ML estimates for real and hypothetical materials (not first-principles results):

ML-r²SCAN run on NaSrMgAlO4(010) surface in Pc finished: VBM depth below vacuum = 4.47 eV
ML-r²SCAN+U run on PtSnO4(010) surface in Pnma finished: VBM depth below vacuum = 7.21 eV